Estimates, from a fitted model

Table. ML-estimated electrical resistivity [μΩ cm].
PrTe2O is 35.6
Tm26Co8Si9 is 178
P6_3/m Na1.7Rb0.1Mo6Se6 is 105
Zr5Sb2.94P0.06 is 300
I4/mmm YbNi2Se2N is 190
RbZr2Se3 is 132
CoTe1.6815Se0.0885 is 113
Ca2Cu6As5 is 28.4
EuPd2Si1.53Ge0.47 is 49.1
Li2CaTl is 17.7